## calcium gold zinc germanide Ca₂Au₄ZnGe₃ [No. 115]
ML-r2SCAN results
cohesive energy including spin-orbit coupling: 3.6 eV per atom

## Sr2SnGaAs [P21/m]
ML-r2SCAN+rVV10 results
cohesive energy including spin-orbit coupling: 3.5 eV per atom

## AuBiF₇ [No. 14]
ML-r2SCAN+rVV10 results
cohesive energy including spin-orbit coupling: 3.0 eV per atom

## strontium calcium palladium antimonide Sr₂CaPd₄Sb₃ [No. 115]
ML-r2SCAN results
cohesive energy including spin-orbit coupling: 3.9 eV per atom